Formula; Symmetry; Theory; Result
monoclinic La3Sc2Cu2 intermetallic; C2/m; ML-r²SCAN; RMS Fermi velocity 2.46 ×10⁵ m/s
hexagonal Ra3Ca2Sb3 (radium calcium antimonide); P63/mcm; ML-r²SCAN+rVV10; C11 58 GPa
rhombohedral Li8CeO6 (lithium cerium oxide); R-3; ML-r²SCAN+U; mass density 3.34 g/cm3
monoclinic Cs3Nb2S11 (cesium niobium sulfide); P21/c; ML-r²SCAN+rVV10 shifted to the HSE06 gap; lowest photon energy with direct absorption coefficient α_dir ≥ 1 μm⁻¹ 2.51 eV
FrCs5CuP7; Cc; ML-r²SCAN+rVV10 shifted to the HSE06 gap; refractive index along the c axis at 589 nm 2.89
orthorhombic Pd3Ge2 (palladium germanide); Cmcm; ML-r²SCAN; Debye temperature θD 276 K
cubic InMnCo2 intermetallic; Fm-3m; ML-r²SCAN; optical dielectric constant (imaginary part, 633 nm) 17.6
CoScO3; Pnma; ML-r²SCAN+U; energy offset of the second conduction band from the first 0.00 eV
Ti15SnTe32; R-3m; ML-r²SCAN; V/N 29.3 Å³/atom
rhombohedral La3Ag2Si7 (lanthanum silver silicide); R-3m; ML-r²SCAN; RMS Fermi velocity 5.42 ×10⁵ m/s
triclinic Sr5Hf2N6 (strontium hafnium nitride); P-1; ML-r²SCAN; mean acoustic wave velocity 2.78 km/s
orthorhombic NaFeTi3O8 (sodium iron titanium oxide); Ibam; ML-r²SCAN+U; F_vib(100 K) 67.9 meV atom⁻¹